# Surrogate-model predictions for materials that may not exist (not calculations)

Formula  Symmetry  Case  Functional  Remark  Result
GaAgSeS  Cc  vacant sulfur site (Va_S), optimal growth conditions for forming the defect  ML-r2SCAN+rVV10 with HSE06 band edges  further charges may be stable  formation energy with Fermi level at valence band top (charge 0) 1.61 eV
Ca2Zn22CoAsPt7  C2/m  -  ML-r2SCAN  -  volume 15.7 Å³ per atom